Formula, Symmetry, Functional, Bulk modulus [GPa]
Sr3Co2Bi3, Cmcm, ML-DFT-r2SCAN, 40.2
NiHg2O3, "P-4m2, No. 115", ML-DFT-r2SCAN, 98